Y0.5Bi0.5LuO3/KNb0.75Sb0.25O3 on PbGeO3(001) was studied in an ML model of a dielectric-dependent hybrid with spin–orbit coupling (remark: this method failed a lab check), where its barrier height for holes going from Y0.5Bi0.5LuO3 to KNb0.75Sb0.25O3 equals 1.59 eV.
Within an ML model of a dielectric-dependent hybrid with spin–orbit coupling, the CaHf0.25Zr0.75O3/SrSn0.5Zr0.5O3 heterojunction on a (001) SrTiO3 substrate (remark: this method failed a lab check) is found to have a barrier height for holes going from CaZr0.75Hf0.25O3 to SrZr0.5Sn0.5O3 of 0.35 eV.
Within an ML model of a dielectric-dependent hybrid with spin–orbit coupling, the Na0.5K0.5TaO3/PbSnO3 heterojunction on a (001) PbSnO3 substrate (remark: this method failed a lab check) is found to have a barrier height for holes going from K0.5Na0.5TaO3 to PbSnO3 of -0.51 eV.
β-In0.25Ga1.75O3/β-Al0.5In0.5GaO3 on β-Ga2O3(−201) was studied in an ML model of a dielectric-dependent hybrid with spin–orbit coupling (remark: this method failed a lab check), where its barrier height for holes going from β-In0.25Ga1.75O3 to β-Al0.5In0.5GaO3 equals -0.27 eV.
Within an ML model of a dielectric-dependent hybrid with spin–orbit coupling, the CaZrO3/KTaO3 heterojunction on a (001) SrTiO3 substrate (remark: this method failed a lab check) is found to have a barrier height for holes going from CaZrO3 to KTaO3 of -0.09 eV.
the LaIn0.25Ga0.75O3/Ba0.5Sr0.5Hf0.25Ti0.75O3 heterojunction on a (001) BaSn0.5Ge0.5O3 substrate was studied in an ML model of a dielectric-dependent hybrid with spin–orbit coupling (remark: this method failed a lab check), where its barrier height for holes going from LaGa0.75In0.25O3 to Ba0.5Sr0.5Hf0.25Ti0.75O3 equals -0.09 eV.
the β-Al0.5In0.25Ga1.25O3/β-Ga1.25Al0.75O3 heterojunction on a (−201) β-Al1.25In0.25Ga0.5O3 substrate was studied in an ML model of a dielectric-dependent hybrid with spin–orbit coupling (remark: this method failed a lab check), where its barrier height for holes going from β-Al0.5In0.25Ga1.25O3 to β-Al0.75Ga1.25O3 equals 0.31 eV.
the Ag0.5Na0.5NbO3/SrSnO3 heterojunction on a (001) GdScO3 substrate was studied in an ML model of a dielectric-dependent hybrid with spin–orbit coupling (remark: this method failed a lab check), where its barrier height for holes going from Na0.5Ag0.5NbO3 to SrSnO3 equals 1.30 eV.
Within an ML model of a dielectric-dependent hybrid with spin–orbit coupling, LaSc0.75In0.25O3/Ba0.5Sr0.5TiO3 on SrHf0.25Ti0.75O3(001) (remark: this method failed a lab check) is found to have a barrier height for holes going from LaSc0.75In0.25O3 to Ba0.5Sr0.5TiO3 of -0.31 eV.
CaZr0.5Hf0.5O3/Sr0.5Pb0.5TiO3 on PbHf0.75Ti0.25O3(001) was studied in an ML model of a dielectric-dependent hybrid with spin–orbit coupling (remark: this method failed a lab check), where its barrier height for holes going from CaZr0.5Hf0.5O3 to Sr0.5Pb0.5TiO3 equals -1.37 eV.
the AgNb0.5Ta0.5O3/LaAlO3 heterojunction on a (001) CaHfO3 substrate was studied in an ML model of a dielectric-dependent hybrid with spin–orbit coupling (remark: this method failed a lab check), where its barrier height for holes going from AgTa0.5Nb0.5O3 to LaAlO3 equals 0.69 eV.
Within an ML model of a dielectric-dependent hybrid with spin–orbit coupling, the β-Ga1.25Al0.75O3/β-Ga1.5In0.5O3 heterojunction on a (010) β-Al1.5In0.5O3 substrate (remark: this method failed a lab check) is found to have a barrier height for holes going from β-Al0.75Ga1.25O3 to β-In0.5Ga1.5O3 of -0.04 eV.
Within an ML model of a dielectric-dependent hybrid with spin–orbit coupling, the Ag0.5K0.5NbO3/Ag0.5Na0.5TaO3 heterojunction on a (001) BaHf0.25Ti0.75O3 substrate (remark: this method failed a lab check) is found to have a barrier height for holes going from K0.5Ag0.5NbO3 to Na0.5Ag0.5TaO3 of 0.01 eV.
Within an ML model of a dielectric-dependent hybrid with spin–orbit coupling, the β-Al1.25In0.5Ga0.25O3/β-Al0.75In0.5Ga0.75O3 heterojunction on a (010) β-AlIn0.25Ga0.75O3 substrate (remark: this method failed a lab check) is found to have a barrier height for holes going from β-Al1.25In0.5Ga0.25O3 to β-Al0.75In0.5Ga0.75O3 of -0.19 eV.
Within an ML model of a dielectric-dependent hybrid with spin–orbit coupling, the SrTi0.75Sn0.25O3/La0.5Bi0.5Al0.25Sc0.75O3 heterojunction on a (001) BaZr0.75Sn0.25O3 substrate (remark: this method failed a lab check) is found to have a barrier height for holes going from SrSn0.25Ti0.75O3 to La0.5Bi0.5Al0.25Sc0.75O3 of -0.33 eV.
the SrSn0.75Zr0.25O3/Pb0.5Ba0.5SnO3 heterojunction on a (001) PrScO3 substrate was studied in an ML model of a dielectric-dependent hybrid with spin–orbit coupling (remark: this method failed a lab check), where its barrier height for holes going from SrZr0.25Sn0.75O3 to Ba0.5Pb0.5SnO3 equals -0.65 eV.